Estimates from a network trained on simulations for real and hypothetical materials:

formula & space group & system & method & constant-volume heat capacity [MJ/(m³ K)] \\
\hline
VOF4 & P21/m & temperature: 300 K & ML-r²SCAN & 2.38 \\
Cu2GaAlS4 & I-4 & at 300 K & ML-r²SCAN & 1.98 \\
RaCaAgBTe4 & R-3m & temperature: 300 K & ML-r2SCAN+rVV10 & 1.22 \\
NaSr3SiS3 & P-1 & at 300 K & ML-r2SCAN+rVV10 & 1.44 \\
Mg12Zn2Cd3S17 & Pnn2 & temperature: 300 K & ML-r²SCAN & 1.60 \\
SrNdGaO4 & I4mm & temperature: 300 K & ML-r²SCAN & 2.59 \\
La2FeTe4 & P21 & temperature: 300 K & ML-r²SCAN & 1.28 \\
TeO3 & P212121 & at 300 K & ML-r²SCAN & 2.35 \\
Cu6Ga2SnS8 & P-4m2 & temperature: 300 K & ML-r²SCAN & 2.03 \\
CsGdW2O8 & C2/c & temperature: 300 K & ML-r²SCAN & 2.22 \\
C8H9F8N4NiSb & P4/nmm & temperature: 300 K & ML-r²SCAN & 2.01 \\
AgCd2InS4 & I-42m & temperature: 300 K & ML-r²SCAN & 1.54 \\